Importantly, the ML-estimated formation energy of ThAu is -0.69 eV/atom.